Rough figures, taken from calculations and perturbed at random.

Within approximate r2SCAN (VASP, relaxed), the shift of the electron barrier for Se in a void of the film (site 3, with 2 Hf and 5 Si as neighbours) at a contact of amorphous Hf0.50Si0.50 on Si, sample 4 comes to -0.2 eV.
For P for Si in plane 2 (site 1, with 3 Ge and 1 Si as neighbours) at a contact of amorphous Ni0.50(Si,Ge)0.50 on Si0.5Ge0.5, sample 4, the shift of the electron barrier expected from approximate r2SCAN (Ansatz, unrelaxed, k points: 2) is about -0.35 eV.
For P for Si in plane 2 (site 2, with 1 Zr and 4 Si as neighbours) at a contact of amorphous Zr0.50Si0.50 on Si, sample 2, we find the approximate r2SCAN (VASP, relaxed) shift of the electron barrier to be about -0.3 eV.
Within the approximate HSE06 + SOC approximation, the shift of the electron barrier for substitutional S on Ge site 6 of plane 5, with 1 Ge and 3 Si nearest neighbors, in wide sample 3 of an amorphous Ti$_{0.50}$(Si,Ge)0.50 contact to Si$_{0.5}$Ge$_{0.5}$ takes the value about -0.77 eV.
Density functional theory with approximate r2SCAN (VASP, relaxed) puts the shift of the electron barrier for substitutional B on Si site 1 of plane 4, with 4 Si nearest neighbors, in sample 6 of an amorphous Ti$_{0.50}$Si$_{0.50}$ contact to Si at about 0.67 eV.
Q: What is the approximate HSE06 (Ansatz, unrelaxed, k points: 2) shift of the electron barrier for As for Ge in the film (site 3, with 1 Ti and 3 Ge as neighbours) at a contact of amorphous Ti0.50(Si,Ge)0.50 on Si0.5Ge0.5, sample 11? A: about -0.23 eV.
